| compound | space group | case | theory | remark | (0/-1) charge transition level above the VBM [eV] |
|---|---|---|---|---|---|
| Zn4Te3Se | P-43m | Fe on Zn's site | ML-r2SCAN+rVV10 with HSE06 band edges | further charges may be stable | 1.8 |
| Mg2SnSiP4 | I-4 | O on P's site | ML-DD-RSH-CAM | further charges may be stable | 1.4 |
| H2 Na4 O1 | Pbam, #55 | H vacancy | ML-r2SCAN with HSE06 band edges | further charges may be stable | 3.7 |
| O6 Sb2 Sr1 | Pbam, #55 | H interstitial | ML-DD-RSH-CAM | further charges may be stable | 5.6 |
| B2 Ba1 Se4 | Cccm, #66 | substitutional Be on the B site | ML-r2SCAN+rVV10 with HSE06 band edges | further charges may be stable | 0.5 |
| Al1 Bi1 K1 | C2/m, #12 | Bi vacancy | ML-r2SCAN with HSE06 band edges | further charges may be stable | 0.5 |
| As3 P1 Si2 Zn2 | C2, #5 | substitutional N on the P site | ML-HSE06 | further charges may be stable | 1.5 |
| Mg2 S4 Se1 Zn3 | I-4m2, #119 | substitutional N on the Se site | ML-HSE06 | further charges may be stable | 0.8 |
| Ru1 Si1 | P2<sub>1</sub>3, #198 | substitutional Al on the Si site | ML-r2SCAN with HSE06 band edges | further charges may be stable | 0.0 |
| Ge2SiO6 | C2/c | Nb on Ge's site | ML-r2SCAN with HSE06 band edges | further charges may be stable | 5.2 |
| Ga2 S4 Zn1 | I-42d, #122 | Ga interstitial | ML-HSE06 | further charges may be stable | 3.1 |
| Ge1 O6 Te2 | P2<sub>1</sub>/c, #14 | substitutional N on the Te site | ML-HSE06 | further charges may be stable | 2.1 |
| Pt2 Si1 Sn1 Ti2 | Pm, #6 | substitutional Al on the Si site | ML-r2SCAN with HSE06 band edges | further charges may be stable | 0.0 |
| Ba1 F6 Ti1 | R-3m, #166 | substitutional Zn on the Ti site | ML-HSE06 | further charges may be stable | 1.8 |
| MgGeO3 | Pbca | Sb on Ge's site | ML-HSE06 | further charges may be stable | 3.8 |
| Sc2S3 | C2/m | P on S's site | ML-HSE06 | further charges may be stable | 0.7 |
| Ca2 O8 Ti3 | P2<sub>1</sub>/c, #14 | substitutional Al on the Ti site | ML-HSE06 | further charges may be stable | 1.0 |
| As2 Ba3 O8 | R-3m, #166 | substitutional N on the O site | ML-HSE06 | further charges may be stable | 2.8 |
| Al1 O3 Sc1 | Ibca, #73 | substitutional Zn on the Sc site | ML-r2SCAN with HSE06 band edges | further charges may be stable | 1.4 |
| Mo1 O4 Sr1 | I4<sub>1</sub>/a, #88 | substitutional Li on the Sr site | ML-r2SCAN with HSE06 band edges | further charges may be stable | 1.1 |
| Cu2 Ga2 S3 Te1 | C2, #5 | Te vacancy | ML-DD-RSH-CAM | further charges may be stable | 1.8 |
| O25 P6 Si5 | R-3, #148 | substitutional Al on the Si site | ML-DD-RSH-CAM | further charges may be stable | 2.8 |
| F6 Pt1 Ti1 | P1, #1 | Pt vacancy | ML-DD-RSH-CAM | further charges may be stable | 1.9 |
| HfSnS3 | Pnma | N on S's site | ML-r2SCAN+rVV10 with HSE06 band edges | further charges may be stable | 0.1 |
| Nb2 S9 | P-1, #2 | substitutional N on the S site | ML-DD-RSH-CAM | further charges may be stable | 1.2 |
| Bi2 O21 S6 | P-1, #2 | substitutional Eu on the Bi site | ML-r2SCAN+rVV10 with HSE06 band edges | further charges may be stable | 3.4 |
| As1 Ga1 | F-43m, #216 | substitutional Mg on the Ga site | ML-DD-RSH-CAM | further charges may be stable | 0.0 |
| Li8N2Te | I41md | As on N's site | ML-HSE06 | further charges may be stable | 3.5 |
| Mg6TiO8 | Fm-3m | N on O's site | ML-HSE06 | further charges may be stable | 2.1 |
| Ba3 Ca2 N6 Si2 | C2/c, #15 | substitutional Fe on the Ca site | ML-HSE06 | further charges may be stable | 2.4 |
| BiAsO4 | P3 | O vacancy | ML-r2SCAN with HSE06 band edges | further charges may be stable | 3.4 |
| Sr4As2S | I-42d | interstitial As | ML-r2SCAN+rVV10 with HSE06 band edges | further charges may be stable | 1.0 |